Learned estimates of DFT results for materials that may not exist (not simulated directly).

We ran ML-DD-RSH-CAM on hydrogen at an interstitial site (Hᵢ) in Ba₃S₂O (Pbam) (remark: further charges may be stable) and found that its charge-state transition level (0/+) referenced to the VBM is 3.24 eV.